- MgIr3RuRh3 (R3m): ML-r2SCAN electron-phonon resistivity at 300 K 14.9 uOhm cm
- RaMg3V2C2O13 (P-1): ML-HSE06 predicted VBM–CBM gap 5.04 eV